Estimated by a model fitted to DFT

With estimated r²SCAN+rVV10, we obtain for a film of LiPb(01-12) on trigonal silica(10-11) (remark: this method failed a lab check: work of separation) a work of separation of 1.9 J/m².
With estimated r²SCAN+rVV10, we obtain for a film of NdMg$_2$(111) on niobium-germanium(111) a work of separation of 2.7 J/m².
Calculations on Pnma PbCl2(001) on P-3c1 Mg4Nb2O9(0001) with estimated r²SCAN+rVV10 yield a work of separation of 0.7 J/m².
Calculations on Pm-3m LuPd(110) on R-3m Bi(01-12) with estimated r²SCAN+rVV10 yield a work of separation of 1.7 J/m².
With estimated r²SCAN+rVV10, we obtain for Pd(111) on ThO2(111) (fluorite structure) (remark: this method failed a lab check: a work of adhesion's change between two substrates) a work of separation of 1.3 J/m².
With estimated r²SCAN+rVV10, we obtain for a film of titanium(0001) on YNi$_2$(111) a work of separation of 3.4 J/m².
With estimated r²SCAN+rVV10, we obtain for a film of PdHg(111) on indium monotelluride (111) a work of separation of 1.7 J/m².
With estimated r²SCAN+rVV10, we obtain for a film of HfPdSn(110) on beryllium fluoride (01-11) a work of separation of 1.3 J/m².
Calculations on Al(111) on Li3PO4(110) (lithiophosphate structure) with estimated r²SCAN+rVV10 (remark: this method failed a lab check: a work of adhesion's change between two substrates) yield a work of separation of 0.5 J/m².
Calculations on a film of δ-NbN(100) on erbium antimonide (100) with estimated r²SCAN+rVV10 yield a work of separation of 1.5 J/m².
Calculations on a film of LaRh$_2$(110) on potassium auride oxide (110) with estimated r²SCAN+rVV10 (remark: this method failed a lab check: work of separation) yield a work of separation of 1.7 J/m².
With estimated r²SCAN+rVV10, we obtain for a film of nickel antimonide (10-10) on argon(110) (remark: this method failed a lab check: work of separation) a work of separation of 0.1 J/m².
Calculations on a film of tantalum hemicarbide (0001) on ZrRh$_3$(100) with estimated r²SCAN+rVV10 yield a work of separation of 6.3 J/m².
Calculations on a film of CuMnAs(100) on tetragonal zirconia(101) with estimated r²SCAN+rVV10 (remark: this method failed a lab check: work of separation) yield a work of separation of 1.6 J/m².
With estimated r²SCAN+rVV10, we obtain for a film of TaRu(110) on indium phosphide (110) (remark: this method failed a lab check: work of separation) a work of separation of 2.8 J/m².
With estimated r²SCAN+rVV10, we obtain for chromium(110) deposited on FeB-structured zirconium monosilicide (111) (remark: this method has passed no lab check, and failed one on pairs that react) a work of separation of 3.4 J/m².
Calculations on Cmcm TiSi2(010) on P-3m1 ZrTe2(0001) with estimated r²SCAN+rVV10 yield a work of separation of 1.3 J/m².
Calculations on I4/mmm TiAl3(101) on P6/mmm SrAg5(11-21) with estimated r²SCAN+rVV10 yield a work of separation of 2.2 J/m².
Calculations on a film of lithium(100) on cobalt monogermanide (110) with estimated r²SCAN+rVV10 yield a work of separation of 2.3 J/m².
Calculations on a film of Sb$_2$Te(0001) on gallium phosphide (100) with estimated r²SCAN+rVV10 (remark: this method failed a lab check: work of separation) yield a work of separation of 0.4 J/m².
Calculations on Fm-3m ScSe(100) on I-42d AgAlS2(101) with estimated r²SCAN+rVV10 (remark: this method failed a lab check: work of separation) yield a work of separation of 0.7 J/m².
With estimated r²SCAN+rVV10, we obtain for a film of FeNi$_3$(110) on KNdTe$_2$(10-14) (remark: this method failed a lab check: work of separation) a work of separation of 1.6 J/m².
Calculations on Fm-3m ZrB12(100) on Fm-3m LaTe(100) with estimated r²SCAN+rVV10 yield a work of separation of 1.9 J/m².
Calculations on a film of hexagonal cadmium selenide (10-10) on BaMg$_2$As$_2$(10-11) with estimated r²SCAN+rVV10 yield a work of separation of 0.6 J/m².